formula, functional, remark, n-type Schottky barrier height [eV]
ML platinum diselenide contacted by palladium(100), ML-r2SCAN+rVV10 with HSE06 band edges, this method failed a lab check, 1.12